# Predictions of a model fitted to DFT (not first-principles results)

BaMg2P2 (space group I4/mmm), interstitial P, in the growth that favours it most by ML-r2SCAN with HSE06 band edges (remark: further charges may be stable) => formation energy ΔEf with the Fermi level at the center of the bandgap 1.87 eV
ordered Al0.25Ga0.75As (space group P-43m, no. 215), vacancy on the aluminum sublattice (V_{Al}), under the most favorable growth conditions for the defect by ML-r2SCAN+rVV10 with HSE06 band edges (remark: further charges may be stable) => formation energy ΔEf with the Fermi level at the center of the bandgap 2.64 eV
Mg5B3O9F (space group Pnma, no. 62), hydrogen interstitial defect (H_{i}), under the most favorable growth conditions for the defect by ML-r2SCAN with HSE06 band edges (remark: further charges may be stable) => formation energy ΔEf with the Fermi level at the center of the bandgap 1.89 eV
CsSCN (space group Pnma, no. 62), hydrogen interstitial defect (H_{i}), under the most favorable growth conditions for the defect by ML-r2SCAN+rVV10 with HSE06 band edges (remark: further charges may be stable) => formation energy ΔEf with the Fermi level at the center of the bandgap 2.09 eV
AlSr3As3 (space group Cmce, no. 64), arsenic-site carbon (C_{As}), under the most favorable growth conditions for the defect by ML-r2SCAN+rVV10 with HSE06 band edges (remark: further charges may be stable) => formation energy ΔEf with the Fermi level at the center of the bandgap 1.84 eV
WTaNa5S8 (space group P-4, no. 81), tantalum-site titanium (Ti_{Ta}), under the most favorable growth conditions for the defect by ML-r2SCAN+rVV10 with HSE06 band edges (remark: further charges may be stable) => formation energy ΔEf with the Fermi level at the center of the bandgap 0.35 eV
ZnAg2GeS4 (space group I-4, no. 82), zinc-site aluminum (Al_{Zn}), under the most favorable growth conditions for the defect by ML-r2SCAN with HSE06 band edges (remark: further charges may be stable) => formation energy ΔEf with the Fermi level at the center of the bandgap 0.23 eV
Ag2Cr2AsS6 (space group C2/m), Ag on S's site, in the growth that favours it most by ML-r2SCAN+rVV10 with HSE06 band edges (remark: further charges may be stable) => formation energy ΔEf with the Fermi level at the center of the bandgap 1.60 eV